| Formula | Space group | Functional | Volume-normalized absorption cross section of a small nanosphere in water (700–1350 nm) [μm²/μm³] |
|---|---|---|---|
| Zn3Cr5 | No. 123 | ML-r2SCAN meta-GGA | 3.27 |
| V2ScNiIr2Al2 | No. 115 | ML-r2SCAN meta-GGA | 4.86 |
| MnCu5Sn2 | No. 38 | ML-r2SCAN meta-GGA | 3.77 |
| Tb10Ge2Se7S | No. 194 | ML-r²SCAN+rVV10 | 14.6 |
| Hf2TiGa2AgPd17 | No. 12 | ML-r2SCAN meta-GGA | 3.69 |
| Hf5Mn4Sn | P4/mmm | ML-r2SCAN meta-GGA | 5.12 |
| SrAg8Sn4 | No. 139 | ML-r2SCAN meta-GGA | 3.98 |
| SrSc3Ga4 | P4/mmm | ML-r2SCAN meta-GGA | 4.67 |
| Ba2Cu4InAl3 | No. 115 | ML-r2SCAN meta-GGA | 4.69 |
| SiAl7 | No. 225 | ML-r2SCAN meta-GGA | 0.95 |
| Zr2Os2Al | No. 15 | ML-r2SCAN meta-GGA | 4.26 |
| Pd2Pt2Sn | No. 71 | ML-r2SCAN meta-GGA | 4.59 |
| Sr9Ca3Ga12Cu2Sn4 | No. 164 | ML-r2SCAN meta-GGA | 4.70 |
| CaLaZn2 | No. 225 | ML-r2SCAN meta-GGA | 7.06 |
| Hf5Ag7 | P6mm | ML-r2SCAN meta-GGA | 4.32 |
| NbSi6 | Cmcm | ML-r2SCAN meta-GGA | 3.94 |